# Machine-learning estimates (not first-principles results)

Crystal  Space group  Functional  Shear modulus μ [GPa]
BaRu₂Ga₂B  P4/mmm, no. 123  ML-r²SCAN  75
La2MgSb2Te  Immm  ML-r²SCAN  27.7